Within ML-PBEsol, the intermetallic CaIrIn(10-10) surface (P6<sub>3</sub>/mmc) is found to have a surface energy of 0.99 J/m².
Within ML-r2SCAN, the Sc<sub>4</sub>GeSi<sub>2</sub>(0 2 3) surface (Cmcm) is found to have a surface energy of 1.36 J/m².
Within ML-r2SCAN, the SbTaO<sub>5</sub>(1 0 -2) surface (C2/c) is found to have a surface energy of 1.08 J/m².
The (0 1 0) facet of yttrium manganese telluride Y<sub>5</sub>Mn<sub>2</sub>Te<sub>2</sub> (Cmcm) was studied in ML-r2SCAN, where its surface energy equals 0.65 J/m².